| Formula | Space group | Case | Method | Remark | Result |
|---|---|---|---|---|---|
| B1 Sn3 V5 | No. 193 | (10-10) surface plane | ML-r²SCAN | - | work function 4.59 eV |
| bilayer of ZnAl2S4 | - | - | ML-r2SCAN+rVV10 | this method failed a lab check | work of separation 0.449 J/m² |
| As2 O7 Zn2 | No. 152 | - | ML-HSE06 | - | predicted band gap 4.19 eV |
| SrPd2Al9 | C2221 | - | ML-r²SCAN | - | shear modulus 48.4 GPa |
| indium niobate (010) [P2/c] on lithium zinc nitride (110) [F-43m] | - | - | ML-r2SCAN+rVV10 | this method failed a lab check | work of separation 1.87 J/m² |
| Ba3 Cl5 F19 Sr9 | No. 189 | - | ML-r²SCAN | - | predicted band gap 6.60 eV |
| Tm0.5Zn0.5O0.91N0.23 deposited on gallium nitride | - | - | ML-r2SCAN with hybrid band edges | a learned potential made the glass; this method failed a lab check; 4f levels left out | electron barrier 0.26 eV |
| As–Sb–Se glass (47 at.% As, 7 at.% Sb and 46 at.% Se) | - | - | ML-HSE06 | a learned potential made the glass | predicted gap without tail states 1.97 eV |
| Mn3AlTe6 | Pm | (100) surface | ML-r²SCAN | - | work function 5.15 eV |
| Ca3 Mg1 Sn1 Te5 | No. 166 | Ag_i, in the growth regime where the defect forms most readily | ML-r2SCAN+rVV10 with HSE06 band edges | further charges may be stable | formation energy with Fermi level in mid gap 1.17 eV |
| Dy2 Nd2 O1 Sn1 Ta1 | No. 12 | (100) surface plane | ML-RPBE | - | adsorption energy of O by RPBE -2.76 eV |
| Ag2 Ba3 Pt1 | No. 10 | (20-3) surface plane | ML-r²SCAN | - | surface energy 0.43 J/m² |
| B3 Co1 Ta2 | No. 63 | - | ML-r²SCAN | - | predicted band gap 0.00 eV |
| AlAs0.125Sb0.875/In0.5Al0.4375Ga0.0625As on GaAs(001) | - | - | ML-HSE06+SOC | this method failed a lab check | hole barrier from the first layer into the second 0.71 eV |
| amorphous Zr87La13 oxynitride with 25% N | - | - | ML-r2SCAN+rVV10 | a learned potential made the glass | density 5.65 g/cm³ |
| film of gallium(010) on molybdenum dioxide (010) | - | - | ML-r2SCAN+rVV10 | this method failed a lab check | work of separation 1.23 J/m² |